A substitutional nitrogen impurity at the tellurium site (N_Te) in thallium tellurite (Tl2TeO3) (P-3, #147) (in the growth that favours it most) was studied in ML-r²SCAN with HSE06 band edges (remark: further charges may be stable), where its formation energy in the +2 charge state with the Fermi level at the valence band maximum equals 2.14 eV.